ML estimates for real and hypothetical materials:

Formula & Space group & Case & Functional & Remark & Transition level above valence band (0/-1) [eV] \\
\hline
ordered BeGe$_{0.5}$Si$_{0.5}$P$_{2}$ & #82 & $\mathrm{Cu_{Be}}$ & ML-DD-RSH-CAM & further charges may be stable & 0.46 \\
InAgGeS4 & I-4 & indium-on-germanium antisite & ML-HSE06 & further charges may be stable & 0.39 \\
Na$_{2}$Sc$_{2}$TiS$_{6}$ & #12 & $\mathrm{P_{Ti}}$ & ML-r²SCAN with HSE06 band edges & further charges may be stable & 1.46 \\
YSc2In3Se6 & C2/m & Y vacancy & ML-HSE06 & further charges may be stable & 0.00 \\
TaCuTe2 & I-42d & tantalum self-interstitial & ML-r²SCAN+rVV10 with HSE06 band edges & further charges may be stable & 0.93 \\
Ga$_{4}$CO$_{4}$ & #36 & $\mathrm{Mg_{Ga}}$ & ML-HSE06 & further charges may be stable & 1.60 \\
MgTe$_{2}$O$_{5}$ & #60 & $\mathrm{N_{Te}}$ & ML-DD-RSH-CAM & further charges may be stable & 1.23 \\
La$_{2}$(SeO$_{3}$)$_{3}$ & #62 & $\mathrm{N_{O}}$ & ML-r²SCAN with HSE06 band edges & further charges may be stable & 1.91 \\
Ti$_{7}$Sn$_{3}$O$_{20}$ & #65 & $\mathrm{F_{O}}$ & ML-r²SCAN with HSE06 band edges & further charges may be stable & 3.38 \\
Ga$_{2}$SbSe$_{4}$ & #126 & $\mathrm{H_{i}}$ & ML-DD-RSH-CAM & further charges may be stable & 1.64 \\
Lu$_{3}$VO$_{7}$ & #12 & $\mathrm{Vac_{Lu}}$ & ML-HSE06 & further charges may be stable & 1.47 \\
Ga$_{2}$Se$_{3}$ & #9 & $\mathrm{Mg_{Ga}}$ & ML-HSE06 & further charges may be stable & 0.35 \\
YMo$_{2}$SbO$_{9}$ & #15 & $\mathrm{Te_{O}}$ & ML-r²SCAN with HSE06 band edges & further charges may be stable & 3.20 \\
CuAlO$_{2}$ & #166 & $\mathrm{Mg_{Al}}$ & ML-DD-RSH-CAM & further charges may be stable & 0.62 \\
Ca4LaO(BO3)3 & Cm & N on O's site & ML-HSE06 & further charges may be stable & 2.54 \\
Dy(OH)$_{2}$Cl & #11 & $\mathrm{H_{Dy}}$ & ML-HSE06 & further charges may be stable; 4f levels left out & 1.71 \\
MnTiO3 & R-3 & Nb on Ti's site & ML-HSE06 & further charges may be stable & 3.36 \\
Ca$_{3}$HfGe$_{2}$O$_{9}$ & #14 & $\mathrm{Ga_{Ca}}$ & ML-HSE06 & further charges may be stable & 3.96 \\
CdBe2Se3 & Fdd2 & Sn on Cd's site & ML-HSE06 & further charges may be stable & 2.88 \\
ordered AgGa$_{0.5}$Al$_{0.5}$Se$_{2}$ & #82 & $\mathrm{V_{Se}}$ & ML-r²SCAN with HSE06 band edges & further charges may be stable & 1.57 \\
Sr2BiSbO6 & C2/m & Sr on Bi's site & ML-HSE06 & further charges may be stable & 0.16 \\
AgIn$_{2}$AsSe$_{2}$ & #119 & $\mathrm{V_{Ag}}$ & ML-r²SCAN with HSE06 band edges & further charges may be stable & 0.03 \\
SrClF & #129 & $\mathrm{O_{F}}$ & ML-r²SCAN with HSE06 band edges & further charges may be stable & 2.64 \\
Cd$_{2}$(SO$_{4}$)(OH)$_{2}$ & #15 & $\mathrm{Li_{Cd}}$ & ML-DD-RSH-CAM & further charges may be stable & 2.66 \\